Machine-learning estimates

[ML-GGA-PBEsol] YCo2In in Pmma, no. 51: phonon-limited resistivity at 300 K = 57 μΩ cm
[ML-r²SCAN] Lu2CTe in R-3m, no. 166, (02-21) surface plane: surface energy = 0.84 J/m²